# Neural-network predictions for known or invented materials (not simulated directly)

| Crystal | Symmetry | System | Theory | Remark | Result |
|---|---|---|---|---|---|
| Mg2AlAsN4 | P1 | - | ML-DFT (r2SCAN) | - | hole mass 2.03 m_e |
| Sc5Ge3 | P63/mcm | Sc migration by the vacancy mechanism, path: the easiest | ML-r²SCAN on a learned potential's paths | - | migration barrier 1.33 eV |
| Co₄Se₅Zn | I4̄ | (100) facet | ML-r²SCAN+rVV10 | - | ionization energy 5.59 eV |
| P2₁/m Ir₄Si₅(001) grown on Cmce LaOS(110) | - | - | ML-r²SCAN+rVV10 | this method failed a lab check | work of separation 1.73 J/m² |
| AgAsSr | P6₃/mmc | - | ML-r²SCAN+rVV10 | - | mean linear thermal expansion at 300 K 14.8 ppm/K |
| As(0001)/ML BiOBr | - | - | ML-r²SCAN+rVV10 | - | unrelaxed work of separation 0.24 J/m² |
| Hf₅Ge₃ on a ZnS(110) substrate | - | - | ML-DFT (r2SCAN) | - | interface energy 0.09 J/m² |
| Al₂Mg₃N₄ | C2/c | (111̄) facet | ML-DFT (r2SCAN) | - | surface energy 1.61 J/m2 |
| PbSnO3/KTaO3 on SrTiO3(001) | - | - | an ML model of a dielectric-dependent hybrid + SOC | this method failed a lab check | hole barrier from the first layer into the second 0.75 eV |
| ordered Ba₀.₅Ca₀.₅ZnOSe | P3m1 | - | ML-DFT (r2SCAN) | without LO-TO splitting | top optical phonon 593 cm-1 |
| AgNb₂S₂Ti | P3m1 | (101̄3) facet | ML-DFT (r2SCAN) | - | surface energy 1.18 J/m2 |
| Bi₂Er₂GdNa₂O₁₂ | P2₁2₁2₁ | - | ML-PBE0 | 4f levels left out | predicted band gap 2.95 eV |
| NiPtSn | P6₃/mmc | - | ML-DFT (r2SCAN) | - | bulk modulus 175 GPa |
| orthorhombic AgGaS₂ | - | S self-interstitial (Sᵢ) | ML-DD-RSH-CAM | further charges may be stable | transition level above valence band (+1/0) 0.78 eV |
| Sr2BaRh4Sn3 | P-4m2 | - | ML-DFT (r2SCAN) | - | plasma frequency 2.89 eV |
| S impurity in Ti at T = 550 K | - | - | ML-DFT (r2SCAN) | - | free energy of segregation to grain boundaries -0.50 eV |